These calculated values have been blurred a little, so none is exact

| crystal | space group | system | theory | remark | result |
|---|---|---|---|---|---|
| HfO2 | Pca21 | 1NN complex of Ti occupying one Hf site with a single N atom replacing O | approximate HSE06 | - | binding energy with pair and constituents neutral 0.2 eV |
| α-Al2O3 | - | interstitial O atom and the Cl_O substitutional defect on neighbouring sites | approximate HSE06 | - | binding energy (positive if they attract) (Cl_O(+1) + O_i(-2) → Cl_O–O_i(-1)) 1.29 eV |
| antiferrodistortive SrTiO3 | - | Na-on-Sr substitution immediately neighbouring Al occupying one Ti site | approximate HSE06 | sensitive to the host's soft mode; the perfect host can distort, which the reference lacks; the host may rearrange around Al_Ti–Na_Sr(0) | (0/-2) level measured from the valence band maximum 0.91 eV |
| bulk hexagonal BN | - | one H atom in an interstitial position directly beside substitutional B on the N site | approximate HSE06 | - | charge-neutral pair binding energy 3.43 eV |
| Si | Fd-3m | Ru on interstitial sites, q = 0, diamond-cubic, unpaired electrons: 2 | approximate r2SCAN | By the program's test, r2SCAN's top is a crossing of two electronic states, and not a smooth saddle | migration energy (in all three dimensions) 1.49 eV |
| α-quartz SiO2 | - | nearest-neighbour pair of the C_Si substitutional defect and substitutional F on the O site | approximate HSE06 | - | binding energy (Fermi level at mid-gap) 2.05 eV |
| InGaZnO4 | P2/m | In vacancy and a single Sn atom replacing In side by side, an ordered alloy | approximate HSE06 | the host may rearrange around Sn_In–v_In(+1) | transition level above valence band (+1/-1) 0.62 eV |
| rutile TiO2 | - | F on O's site | approximate HSE06 | sensitive to the host's soft mode | transition level above valence band (+1/0) 2.95 eV |
| CaF2 | Fm-3m | Zn(Ca) diffusing via V(Ca) with charge -2, fluorite-type | approximate HSE06 | - | migration barrier (in all three dimensions) 1.65 eV |
| c-BAs | - | Si substituting for B in the first coordination shell of the B monovacancy | approximate HSE06 | - | ε(0/-1) − E_V 0.69 eV |
| monoclinic ZrO2 | - | Cl on O's site next to N on O's site | approximate HSE06 | Cl_O–N_O(+5) may not be converged | binding energy of the complex formed via Cl_O(+1) + N_O(+4) → Cl_O–N_O(+5) 0.14 eV |
| HfZrO4 | Pc | Al substituting for Zr, an ordered alloy | approximate HSE06 | the host may rearrange around Al_Zr(+1) | transition level above valence band (+1/0) 0.9 eV |
| wurtzite ZnO | P63mc | Cu atom occupying a Zn site next to S in place of one O atom | approximate HSE06 | Cu_Zn–S_O can rearrange into a lower defect | energy of the +1/0 transition above the valence band top 0.35 eV |
| wurtzite GaN | P63mc | substitutional O on the N sublattice next to the Ga vacancy | approximate HSE06 | - | position of the +1/0 level above the VBM 0.95 eV |
| β-Ga2O3 | - | nearest-neighbour configuration of a vacancy on the O sublattice and F occupying one O site | approximate HSE06 | - | binding energy (positive if they attract) (F_O(+1) + v_O(+2) → F_O–v_O(+3)) -1.01 eV |
| 3C-SiC | F-43m | N at a C site next to O at a C site | approximate HSE06 | - | +2/+1 level relative to the VBM 2.01 eV |
| rutile GeO2 | P42/mnm | substitutional Sb on the Ge site in the first coordination shell of Sb on the Ge sublattice | approximate HSE06 | - | neutral-state association energy -0.08 eV |
| C | Fd-3m | complex of arsenic on the carbon site and beryllium substituting for carbon | approximate HSE06 | - | +1/0 thermodynamic level (from VBM) 1.52 eV |
| bixbyite In2O3 | - | nearest-neighbor pair of substitutional Si on the In sublattice and F at an O site | approximate HSE06 | - | neutral-state association energy 0.74 eV |
| litharge-type SnO | - | F occupying one O site adjacent to Y on the Sn sublattice | approximate HSE06 | F_O–Y_Sn(0) has rearranged away from the named sites | binding energy (attraction positive) for F_O(+1) + Y_Sn(+1) + 2 e⁻ → F_O–Y_Sn(0) 1.13 eV |
| ZrN | Fm-3m | Ru_Zr–V_Zr pair, rock-salt | approximate r2SCAN | The lowest form has the vacancy as far from the guest as the definition allows, so they may repel, and be kept together only by the definition | activation energy for migration (in all three dimensions) 2.54 eV |
| wurtzite AlN | P63mc | calcium atom occupying an aluminum site | approximate HSE06 | - | transition level below conduction band (0/-1) 4.03 eV |
| zinc-blende GaAs | - | diffusing Cl interstitials with charge +1 | approximate r2SCAN | - | migration barrier (in all three dimensions) 1.46 eV |
| hexagonal La2O3 | - | Al on the La sublattice and interstitial H side by side | approximate HSE06 | - | complex binding energy for total charge +1 0.88 eV |